Estimates from a network trained on simulations for possibly hypothetical materials

RuLiO3 [R-3, rhombohedral]
functional: ML-r²SCAN
ε_elec from r2SCAN: 7.83

LiNaRbSeCl [P4/nmm, tetragonal]
functional: ML-r²SCAN
ε_elec from r2SCAN: 3.14

Ba3ScInSb4 [Pmn21]
functional: ML-HSE06
optical dielectric constant: 9.3

V5YNaCsO15 [I4/mmm, tetragonal]
functional: ML-r²SCANh
optical dielectric constant: 3.39

Be2SnHg2Te4Se2 [C2]
functional: ML-HSE06, on the structure from r²SCAN+D4
ε_∞ (HSE06): 9.0

AlAsO4 [P-43m]
functional: ML-r²SCAN
ε_elec from r2SCAN: 2.24

ZnMgS2 [R3m, rhombohedral]
functional: ML-r²SCAN
optical dielectric constant: 4.56

Sn2V4I3Cl9 [P-31m, trigonal]
functional: ML-HSE06
optical dielectric constant: 4.08

ThTlSbF8 [P-1]
functional: ML-r²SCAN and r²SCAN+rVV10
optical dielectric constant: 2.79

HfLiBO4 [P2_1, monoclinic]
functional: ML-r²SCAN
optical dielectric constant: 3.60

Fe2InEuTe2O12 [P2_1/c, monoclinic]
functional: ML-HSE06
optical dielectric constant: 4.25

Eu6InCr(LuO3)6 [P2]
functional: ML-HSE06
optical dielectric constant: 4.33